Crystal & Method & Remark & Density [g cm⁻³] \\
\hline
Se0.53Ba0.38Ge0.09 glass & ML-r2SCAN+rVV10 & a learned potential made the glass & 5.08 \\
amorphous Ta94Zr6 oxide & ML-r2SCAN+rVV10 & a learned potential made the glass & 7.42 \\
amorphous Ta$_{0.47}$Hf$_{0.42}$Zr$_{0.11}$O$_{2.235}$ & ML-r2SCAN+rVV10 & a learned potential made the glass & 8.21 \\
amorphous Hf62Nb32Ta6 oxide & ML-r2SCAN+rVV10 & a learned potential made the glass & 7.59 \\
amorphous As34In24Se42 & ML-r2SCAN+rVV10 & a learned potential made the glass & 5.23 \\
As0.49Se0.29Ge0.22 glass & ML-r2SCAN+rVV10 & a learned potential made the glass & 4.66 \\
amorphous Ti51Hf46Ta3 oxide & ML-r2SCAN+rVV10 & a learned potential made the glass & 6.75 \\
amorphous Zn74Ga19In7 oxide & ML-r2SCAN+rVV10 & a learned potential made the glass & 5.56 \\
Y0.72Ta0.28O1.78 glass & ML-r2SCAN+rVV10 & a learned potential made the glass & 6.26 \\
amorphous Co70Zr20B10 & ML-r²SCAN & a learned potential made the glass & 8.04 \\
Si0.48Al0.29Y0.12Ti0.11O1.79 glass & ML-r2SCAN+rVV10 & a learned potential made the glass & 3.01 \\
magnesium silicon oxynitride glass (Si/(Mg+Si) = 0.32, N/(N+O) = 0.15) & ML-r2SCAN+rVV10 & a learned potential made the glass & 2.91 \\